Machine-learning estimates, not calculations

estimated r²SCAN+rVV10 predicts that Cu6Sn5(001) on top of SrTiO3(100) (remark: this method failed a lab check: work of separation) has a separation work of 0.87 J/m^2.
estimated r²SCAN+rVV10 predicts that Ag(111) on top of ScN(001) (remark: this method failed its lab check) has an ideal work of separation (W_sep) of 1 J/m^2.
estimated r²SCAN+rVV10 predicts that LaCuOSe(101) on top of NaCl(100) has a separation work of 0.46 J/m^2.
estimated r²SCAN+rVV10 predicts that Yb(100) on top of hexagonal Co(10-10) has a separation work of 2.8 J/m^2.
estimated r²SCAN+rVV10 predicts that Bi2TeO6(010) on top of AlP(100) has a separation work of 2.9 J/m^2.
estimated r²SCAN+rVV10 predicts that bcc W(100) on top of Rb2Te(111) (remark: this method failed a lab check: work of separation) has a separation work of 0.76 J/m^2.
estimated r²SCAN+rVV10 predicts that Cu(100) on top of HfB2(11-20) has a separation work of 3.83 J/m^2.
estimated r²SCAN+rVV10 predicts that Ba2Nb5O9(001) on top of YPt3(111) has a separation work of 1.82 J/m^2.
estimated r²SCAN+rVV10 gives B6O(10-11) on top of NaMgAs(001) a separation work of 0.85 J/m^2.
estimated r²SCAN+rVV10 predicts that NiAl(110) on top of B-terminated AlB2(0001) (remark: this method has passed no lab check, and failed one on pairs that react) has an ideal work of separation (W_sep) of 3.17 J/m^2.
estimated r²SCAN+rVV10 predicts that SiC(110) [F-43m] on top of CdSnAs2(110) has a separation work of 1.62 J/m^2.
estimated r²SCAN+rVV10 predicts that ZnAl2Se4(100) on top of SrWO4(001) has a separation work of 0.25 J/m^2.
estimated r²SCAN+rVV10 predicts that Tb(0001) on top of Sm(0001) has a separation work of 2.56 J/m^2.
estimated r²SCAN+rVV10 predicts that Ni3Sn4(001) on top of CsPbCl3(100) (remark: this method failed a lab check: work of separation) has a separation work of 0.56 J/m^2.
estimated r²SCAN+rVV10 predicts that Pm-3m VIr3(110) on R-3 BiI3(01-12) (remark: this method failed a lab check: work of separation) has a separation work of 2.03 J/m^2.
estimated r²SCAN+rVV10 predicts that Cu2CdGeSe4(001) on top of InGaP2(001) [zincblende (100)] has a separation work of 1.18 J/m^2.
estimated r²SCAN+rVV10 gives Ti(0001) on top of Fe3Al(100) a separation work of 4.49 J/m^2.
estimated r²SCAN+rVV10 gives P21/m Nb2Se3(10-1) on Pm-3n W(110) a separation work of 2.2 J/m^2.
estimated r²SCAN+rVV10 predicts that AuZn(110) on top of MgBe2N2(10-11) (remark: this method failed a lab check: work of separation) has a separation work of 0.89 J/m^2.
estimated r²SCAN+rVV10 predicts that Pm-3m HoTl(111) on P-3m1 PdTe2(0001) has a separation work of 2.13 J/m^2.
estimated r²SCAN+rVV10 gives Cr2AlC(0001) on top of NiPS3(001) (remark: this method failed a lab check: work of separation) a separation work of 2.7 J/m^2.
estimated r²SCAN+rVV10 predicts that CuPd(110) on top of ZrN(110) (remark: this method has passed no lab check, and failed one on pairs that react) has an ideal work of separation (W_sep) of 3.36 J/m^2.
estimated r²SCAN+rVV10 gives RuO2(101) on top of IrGe4(0001) a separation work of 1.83 J/m^2.
estimated r²SCAN+rVV10 predicts that Y3TaO7(100) on top of NbFeSb(110) has a separation work of 1.37 J/m^2.